Calculated results with some random noise added

The (N<sub>O</sub> + N<sub>O</sub>) complex in rock salt MgO was studied in approximate HSE06, where its pair binding energy (energy cost of separating the pair) for N<sub>O</sub><sup>1+</sup> + N<sub>O</sub><sup>1+</sup> → (N<sub>O</sub>-N<sub>O</sub>)<sup>2+</sup> equals 2.11 eV.
The (C<sub>Ga</sub> + Si<sub>Ga</sub>) complex in wurtzite GaN in P6<sub>3</sub>mc, #186 was studied in approximate HSE06, where its transition level ε(1+/2+) measured from the VBM equals 2.68 eV.
The (Al<sub>Sc</sub> + F<sub>O</sub>) complex in cubic Sc<sub>2</sub>O<sub>3</sub> was studied in approximate HSE06, where its pair binding energy (energy cost of separating the pair) for Al<sub>Sc</sub><sup>0</sup> + F<sub>O</sub><sup>1+</sup> → (Al<sub>Sc</sub>-F<sub>O</sub>)<sup>1+</sup> equals 0.1 eV.
The (S<sub>O</sub> + Sn<sub>Si</sub>) complex in alpha-quartz SiO<sub>2</sub> was studied in approximate HSE06, where its pair binding energy (energy cost of separating the pair) for S<sub>O</sub><sup>0</sup> + Sn<sub>Si</sub><sup>0</sup> → (S<sub>O</sub>-Sn<sub>Si</sub>)<sup>0</sup> equals 0.96 eV.
The (Mg<sub>Al</sub> + Mg<sub>Al</sub>) complex in sapphire (Al<sub>2</sub>O<sub>3</sub>) was studied in approximate HSE06, where its transition level ε(0/1+) measured from the VBM equals 0.38 eV.
The (Sn<sub>Ga</sub> + W<sub>In</sub>) complex in monoclinic ZnGaInO<sub>4</sub> in P2/m, #10 (alloy in an ordered configuration) was studied in approximate HSE06 (remark: Sn_Ga–W_In(+4) can rearrange into a lower defect; Sn_Ga–W_In(+4) may not be converged; W_In(+3) may not be converged), where its pair binding energy (energy cost of separating the pair) for Fermi level at the valence band maximum equals -1.19 eV.
Within approximate HSE06, Al on B's site next to Al on B's site in h-BN in P63/mmc (remark: Al_B–Al_B(0) has rearranged away from the named sites) is found to have a pair binding energy (energy cost of separating the pair) for Fermi level in the middle of the gap of 0.25 eV.
Ca<sub>i</sub> diffusion in β-Si<sub>3</sub>N<sub>4</sub> in P6<sub>3</sub>/m, #176 (q = +2) was studied in approximate r²SCAN, where its barrier to migration in the [0 0 1] direction equals 0.22 eV.
Within approximate HSE06, Ru<sub>i</sub> diffusion in zinc blende ZnTe in F-43m, #216 (q = 0, unpaired electrons: 2) (remark: The search reached its limit of time before it had tried every likely hop, so a lower path is likelier than usual) is found to have a migration barrier for 3D diffusion of 0.58 eV.
Within approximate r²SCAN, Br migration by the interstitial mechanism in AlAs in F-43m (zinc-blende, charge -1) is found to have a migration barrier for 3D diffusion of 0.72 eV.
Within approximate HSE06, the (As<sub>Si</sub> + B<sub>Si</sub>) complex in 4H-SiC is found to have a pair binding energy (energy cost of separating the pair) for As<sub>Si</sub><sup>1+</sup> + B<sub>Si</sub><sup>1-</sup> → (As<sub>Si</sub>-B<sub>Si</sub>)<sup>0</sup> of 0.48 eV.
Within approximate HSE06, the (Si<sub>Hf</sub> + O<sub>i</sub>) complex in m-HfO<sub>2</sub> (remark: some electrons of Si_Hf–O_i(-4) may be the host's own; Si_Hf–O_i(-4) may not be converged) is found to have a transition level ε(4-/2-) measured from the VBM of 4.81 eV.